# Properties predicted by machine learning for known or invented materials (not first-principles results)

crystal	space group	system	functional	remark	result
Te0.52Sc0.32Ta0.12Ti0.04O1.03N0.58 glass	-	-	ML-r2SCAN meta-GGA	a learned potential made the glass	formation energy -1.72 eV per atom
Cu2SrP2(10-12) surface	P-3m1	-	ML-r2SCAN meta-GGA	-	γ_surf 0.64 J/m^2
RuRe3Sc2(10-12) surface	P63/mmc	-	ML-r2SCAN meta-GGA	-	workfunction 3.78 eV
CuMg2	Pnma	-	ML-r2SCAN meta-GGA	-	formation energy -0.03 eV per atom
Ir5Ta7	P4/mmm	-	ML-r2SCAN meta-GGA	-	electrical resistivity at 300 K 25.9 uOhm cm
cubic antiperovskite Sr3AsN	-	-	ML-r2SCAN and r2SCAN+rVV10	-	high-frequency relative permittivity 7.66
Sn3TiO8	P3121	-	ML-r2SCAN meta-GGA	-	ε(0) 9.4
interface of NaNbO3 with BaZrO3 grown on PbTiO3(001)	-	-	an ML model of a dielectric-dependent hybrid with spin–orbit coupling	this method failed a lab check	Ev(NaNbO3) - Ev(BaZrO3) 0.25 eV
Br impurity in HCP Co at T = 400 K	-	-	ML-r2SCAN meta-GGA	-	free energy of solute segregation to grain boundaries -1.16 eV
crystalline TiVN2/HfO2	-	-	ML-r2SCAN meta-GGA	a learned potential made the glass; this method failed a lab check	gate electrode EWF 3.88 eV
Y3SbPt2S10	P63mc	-	ML-r2SCAN meta-GGA	-	high-frequency dielectric constant ε∞ (r2SCAN) 9.0
Ag2CaGeSe4	I222	-	ML-HSE06 hybrid DFT	-	formation energy -0.73 eV per atom
In10SrSi2O21	P21	-	ML-r2SCAN meta-GGA	without LO-TO splitting	top zone-centre optical mode 888 cm^-1
PdTl/HfO2	-	-	ML-r2SCAN meta-GGA	a learned potential made the glass	unrelaxed Wad 0.30 J/m^2
AuCs5I4	C2/m	-	ML-r2SCAN+rVV10	-	effective mass of electrons 0.85 mₑ
bismuth trioxide (Bi2O3)	P-421c	Bi-site Te, under the most favorable growth conditions for the defect	ML-r2SCAN with HSE06 band edges	further charges may be stable	midgap formation energy -0.12 eV
SmGaO3	Pnma	-	ML-HSE06 hybrid DFT	-	high-frequency relative permittivity 4.14
cadmium hafnate (CdHfO3)	R3c	(0001) slab	ML-r2SCAN+rVV10	-	ionization energy 6.00 eV
Al4BeS7	Cmm2	-	ML-r2SCAN meta-GGA	-	formation energy -1.21 eV per atom
Ca0.5Pb0.5ZrO3/KTa0.25Sb0.75O3 on BaTiO3(001)	-	-	an ML model of a dielectric-dependent hybrid with spin–orbit coupling	this method failed a lab check	Ec(KTa0.25Sb0.75O3) - Ec(Ca0.5Pb0.5ZrO3) -2.95 eV
(ZrO2)0.476(Al2O3)0.22(HfO2)0.207(BaO)0.098 glass	-	-	ML-r2SCAN meta-GGA	a learned potential made the glass	static k value 16.3
Pm-3m KMgF3(100) on Pnma YCuS2(100)	-	-	ML-r2SCAN+rVV10 with HSE06 band edges	-	Ev(KMgF3) - Ev(YCuS2) -4.93 eV
In3Pd2Sc(21-30) surface	P6/mmm	-	ML-DFT (PBEsol)	-	γ_surf 1.03 J/m^2
AsCl	F-43m	-	ML-r2SCAN meta-GGA	-	high-frequency relative permittivity 4.15
TlCuCs3Se7	P63	-	ML-r2SCAN+rVV10, without spin-orbit coupling, averaged at 300 K, over all directions	-	average hole effective mass 4.6 mₑ
AGS (AgGaS2)	R-3m	-	ML-HSE06 hybrid DFT	-	high-frequency relative permittivity 8.1
CdRb2P2O7	P21/c	-	ML-r2SCAN meta-GGA	-	effective mass of a hole (m*h) 8.8 mₑ
Na2CaMg3Al2Se8	P1	-	ML-r2SCAN meta-GGA	-	ε(0) 8.0
URb2Te2Se	I4/mcm	-	ML-HSE06 hybrid DFT	-	high-frequency relative permittivity 5.34
(CaO)0.857(Nb2O5)0.074(La2O3)0.069 glass	-	-	ML-r2SCAN meta-GGA	a learned potential made the glass	static k value 16.6
CdNaCl3	Pnma	-	ML-r2SCAN+rVV10	without LO-TO splitting	top zone-centre optical mode 269 cm^-1
R-3m PtCoO2(01-12) on I4/mmm Bi2O2Se(101)	-	-	ML-r2SCAN+rVV10 with HSE06 band edges	this method failed a lab check	electron Schottky barrier 0.04 eV